Surrogate-model predictions

When a complex of zinc substituting for silicon and a manganese interstitial in silicon is calculated with ML-HSE06 (remark: shallow levels aren't counted), the transition level below conduction band (0/-1) is 0.01 eV.
When a complex of Se on the F sublattice and one Sc atom in place of a host Ca atom at nearest-neighbour separation in fluorite CaF2 is calculated with estimated HSE06 (remark: shallow levels aren't counted), the -1/-2 transition level relative to the CBM (downward) is 0.45 eV.
We ran estimated HSE06 on substitutional As on the Si site with the N_Si substitutional defect as its nearest neighbour in 4H-SiC (space group P63mc) (remark: shallow levels aren't counted) and found that its transition level below conduction band (+1/0) is 1.21 eV.
We ran surrogate HSE06 on a complex of one Si atom in place of a host O atom and a single O interstitial at nearest-neighbour separation in Hf0.5Zr0.5O2 in hafnia's polar orthorhombic form, with Hf and Zr in alternate (001) planes (remark: shallow levels aren't counted) and found that its distance of the +2/0 level below the conduction band is 2.32 eV.
We ran ML-estimated HSE06 on the nearest-neighbour configuration of interstitial K and an interstitial Na atom in sinoite (Si2N2O) (remark: shallow levels aren't counted) and found that its distance of the +2/0 level below the conduction band is 2.44 eV.
We ran ML-HSE06 on the Sc-on-Mg substitution as a nearest neighbour of C occupying one O site in rock-salt MgO (remark: shallow levels aren't counted) and found that its CBM-referenced depth of ε(0/-1) is 2.8 eV.
When one Lu atom in place of a host Al atom with Ga occupying one Al site as its nearest neighbour in α-Al2O3 is calculated with ML-estimated HSE06 (remark: shallow levels aren't counted), the charge transition level (0/-2) below the conduction band minimum is 0.86 eV.
We ran surrogate HSE06 on the 1NN complex of interstitial Cr with the Ta_Zr substitutional defect in monoclinic ZrO2 (remark: shallow levels aren't counted) and found that its transition level below conduction band (+2/+1) is 1.59 eV.
We ran ML-predicted HSE06 on Cd on the Si site paired with a H_i interstitial in β-Si3N4 (space group P63/m) (remark: shallow levels aren't counted) and found that its charge transition level (-1/-3) below the conduction band minimum is 1.01 eV.
When the B_In substitutional defect paired with an interstitial N atom at nearest-neighbour distance in zinc-blende InP (space group F-43m) is calculated with ML-predicted HSE06 (remark: shallow levels aren't counted), the transition level below conduction band (0/-1) is 0.38 eV.
We ran surrogate HSE06 on a nearest-neighbor pair of Sb in place of one B atom and Be substituting for B in BN (space group F-43m) (remark: shallow levels aren't counted) and found that its transition level below conduction band (0/-1) is 1.32 eV.
We ran ML-predicted HSE06 on Sr on the Zn sublattice immediately neighbouring an empty S lattice site in zinc-blende ZnS (remark: shallow levels aren't counted) and found that its E_C − ε(0/-1) is 0.36 eV.
We ran estimated HSE06 on substitutional Sn on the C sublattice next to a Li atom at an interstitial site in diamond (remark: shallow levels aren't counted) and found that its 0/-1 thermodynamic level below the CBM is 1.26 eV.
When Mg substituting for Zn beside Cd substituting for In in InGaZnO4 (space group P2/m) (an ordered alloy) is calculated with estimated HSE06 (remark: shallow levels aren't counted), the energy of the 0/-1 transition below the conduction band bottom is 2.39 eV.
When a complex of a lithium interstitial and a manganese interstitial in zinc-blende AlAs is calculated with estimated HSE06 (remark: shallow levels aren't counted), the charge transition level (+1/0) below the conduction band minimum is 0.08 eV.
When a complex of substitutional As on the O sublattice and a Na_i interstitial in zircon-type HfSiO4 is calculated with surrogate HSE06 (remark: shallow levels aren't counted), the +2/+1 level below the conduction band minimum is 4.95 eV.
When Fe on Al's site next to Ta on Al's site in wurtzite AlN is calculated with surrogate HSE06 (remark: shallow levels aren't counted), the 0/-1 transition level relative to the CBM (downward) is 0.77 eV.
We ran ML-predicted HSE06 on W replacing a Ga atom beside F substituting for O in β-Ga2O3 (remark: shallow levels aren't counted) and found that its transition level below conduction band (+3/+2) is 2.17 eV.
When the nearest-neighbour configuration of F at an interstitial site and the Ga-on-Si substitution in zircon, ZrSiO4 is calculated with ML-predicted HSE06 (remark: shallow levels aren't counted), the CBM-referenced depth of ε(-1/-2) is 4.43 eV.